Estimated by a model fitted to DFT

* zinc-blende InP, Nb_i^+3: ML-predicted HSE06 diffusion barrier 1.69 eV
* GaSb (F-43m), interstitial P atoms in charge state +1, zinc-blende: surrogate HSE06 migration barrier 0.6 eV
* rock salt ZrN, vanadium–vacancy pair moving on the nitrogen sublattice: surrogate r²SCAN migration barrier 3.83 eV
* rhombohedral LaAlO3, interstitial Ta atoms in charge state +5: ML-predicted HSE06 activation energy for migration 3.77 eV
* rutile GeO2, -1 state of mobile interstitial Sb: ML-r2SCAN activation energy for migration 0.94 eV
* ZrO2, Sn(Zr) diffusing via V(Zr) in the -4 charge state, tetragonal: ML-estimated HSE06 rate-limiting migration barrier 3 eV
* hexagonal La2O3, interstitial Bi atom [+3]: ML-predicted r2SCAN rate-limiting migration barrier 1.38 eV
* BeO, interstitial Hf atoms [+4], wurtzite: surrogate HSE06 rate-limiting migration barrier 2.7 eV